Estimates, from a fitted model

Columns: ML-estimated band gap [eV]; ML-estimated formation enthalpy [eV atom⁻¹]; ML-estimated Debye temperature [K]
AlYbBa₂Se₅ 2.0, -1.9, 202
La₃InGe₀.₁₅Si₀.₃₅S₇ 2.6, -1.9, 277
WFeSmO₆ (P3̄) 2.1, -2.6, 405
La2CdSiO6 4.5, -3.2, 399
Cu₂NCl 2.0, 0.01, 217
K₀.₅Cs₁.₅PdBr₆ 1.5, -1.1, 118
NO₃Y 3.6, -2.0, 386
Sn₀.₇₅Mn₀.₂₅O₂ 2.7, -1.9, 554
Li₂SrGeSe₄ 2.5, -1.3, 237
Ba₂B₆H₄O₃.₂₅S₉.₇₅ 4.0, -1.3, 245
BiBaS₂F 1.2, -1.9, 210
Au₂Ag₃Ga₃Gd₆O₁₈ 2.6, -2.4, 323
Cd₂SnLi₂Se₅ 2.0, -0.8, 203
TlH₄NF₄ 5.1, -1.3, 185
K₂SiAg₂S₄ 3.1, -0.9, 211
CuBaSO 1.5, -1.7, 264
As₁.₇₆Cd₃P₀.₂₄ 0.14, -0.14, 191
HZn₂BiO₄ 2.6, -1.4, 296
Mg₂Sc₃Sb₃O₁₄ 4.5, -2.7, 587
Cu1.9008Zn0.0192O0.78N0.3 1.9, -0.31, 253
CrTlN₂O₇ 2.8, -0.78, 235
Tm₂Ba₃P₄S₁₆ 3.3, -1.4, 242
HfGa6Hg3Se14 1.9, -0.71, 199
Ba₃Ga₀.₉₄Fe₀.₀₆S₄Cl 2.8, -2.1, 233
Ba₀.₂CsI₃Sr₀.₈ 5.0, -1.9, 110
BaIn2(N2O7)2 4.0, -1.0, 268
ScBr₀.₂I₂.₈ 2.6, -1.4, 137
BiTl₃AlAgTe₅ 0.57, -0.33, 130
CuN₂ 2.4, 0.54, 380
SnGd₂Se₅ 0.8, -1.5, 224
ScBaGe₄N₇ 3.5, -0.70, 534
Na₂Ta₃.₉Nb₀.₁O₁₁ 4.0, -3.0, 406